Values estimated by a neural network for real and hypothetical materials:

formula & space group & case & functional & ionization energy [eV] \\
\hline
(010) GeAs$_2$S surface & Pmn2$_1$, no. 31 & from the bulk band edges & ML-r2SCAN+rVV10 & 4.91 \\
(10$\bar{1}$4) CsGdTe$_2$ surface & R$\bar{3}$m, no. 166 & from the bulk band edges & ML-HSE06 hybrid DFT & 4.60 \\
(110) Sr$_3$BeO$_4$ surface & Pmn2$_1$, no. 31 & from the bulk band edges & ML-HSE06 hybrid DFT & 3.98 \\
PbLu2F8 & C2/m & (31-1) surface, from the bulk band edges & ML-r2SCAN meta-GGA & 8.06 \\
(101) Rb$_2$RuO$_4$ surface & Pnma, no. 62 & from the bulk band edges & ML-HSE06 hybrid DFT & 5.20 \\
(0001) KBeAs surface & P6$_3$/mmc, no. 194 & from the bulk band edges & ML-HSE06 hybrid DFT & 1.72 \\
(20$\bar{1}$) Ba$_2$WO$_5$ surface & C2, no. 5 & from the bulk band edges & ML-r2SCAN meta-GGA & 4.75 \\
(100) HgRbF$_6$ surface & C2/m, no. 12 & from the bulk band edges & ML-r2SCAN+U & 8.36 \\
(010) K$_2$SeO$_4$ surface & Fddd, no. 70 & from the bulk band edges & ML-HSE06 hybrid DFT & 8.17 \\
Sr8O7(O2) & Immm & (112) surface, from the bulk band edges & ML-HSE06 hybrid DFT & 4.15 \\
(0001) BaCdHgAsP surface & R$\bar{3}$m, no. 166 & from the bulk band edges & ML-r2SCAN meta-GGA & 4.43 \\
triclinic MgMn3TlSO8 & #2 & (001) face, from the bulk band edges & ML-r2SCAN+U & 5.06 \\
(010) Li$_2$NpSe$_3$ surface & Cmmm, no. 65 & from the bulk band edges & ML-HSE06 hybrid DFT & 5.73 \\
Mg3Ga2SnC2 & P21/c & (10-3) surface, from the bulk band edges & ML-HSE06 hybrid DFT & 4.29 \\
(112) NaS$_3$O$_8$ surface & C2/m, no. 12 & from the bulk band edges & ML-r2SCAN+U & 8.07 \\
(11$\bar{2}$0) Sr$_3$SnS$_4$ surface & R3m, no. 160 & from the bulk band edges & ML-HSE06 hybrid DFT & 3.89 \\
(001) CaAcCuSe$_3$ surface & P2$_1$/m, no. 11 & from the bulk band edges & ML-r2SCAN+rVV10 & 4.84 \\
(21$\bar{3}$1) NiCo$_3$O$_8$ surface & R$\bar{3}$m, no. 166 & from the bulk band edges & ML-HSE06 hybrid DFT & 7.89 \\
(131) BeVO$_3$ surface & Cmcm, no. 63 & from the bulk band edges & ML-HSE06 hybrid DFT & 6.91 \\
CrVF6 & P-1 & (110) surface, from the bulk band edges & ML-r2SCAN+U & 7.33 \\
(001) BaZnH$_4$ surface & Pbcn, no. 60 & from the bulk band edges & ML-r2SCAN+rVV10 & 5.06 \\
(001) BaSrZnN$_2$ surface & I4mm, no. 107 & from the bulk band edges & ML-r2SCAN meta-GGA & 1.72 \\
(0001) Li$_8$CeS$_6$ surface & R$\bar{3}$, no. 148 & from the bulk band edges & ML-r2SCAN meta-GGA & 4.97 \\
FeAs3O11 & Cmcm & (130) surface, from the bulk band edges & ML-HSE06 hybrid DFT & 9.82 \\
As2S11 & P1 & (011) surface, from the bulk band edges & ML-r2SCAN meta-GGA & 6.09 \\
(10$\bar{1}$4) Cu$_4$Ru$_2$O$_9$ surface & P6$_3$/m, no. 176 & from the bulk band edges & ML-r2SCAN meta-GGA & 5.98 \\
Rb2BaNp2S7 & I4/mmm & (105) surface, from the bulk band edges & ML-r2SCAN+rVV10 & 4.91 \\
Ba3CeBeMoO8 & C2/c & (31-1) surface, from the bulk band edges & ML-r2SCAN+U & 3.56 \\
(010) CaY$_4$S$_7$ surface & Cm, no. 8 & from the bulk band edges & ML-r2SCAN+rVV10 & 5.23 \\
(31$\bar{2}$) CuPtO$_3$ surface & C2/m, no. 12 & from the bulk band edges & ML-HSE06 hybrid DFT & 6.98 \\
(10$\bar{1}$0) MgCl$_2$·6H$_2$O surface & P321, no. 150 & from the bulk band edges & ML-HSE06 hybrid DFT & 8.01 \\
(11$\bar{2}$1) BaAg$_2$MnP$_2$O$_8$ surface & P$\bar{3}$, no. 147 & from the bulk band edges & ML-r2SCAN+U & 5.80 \\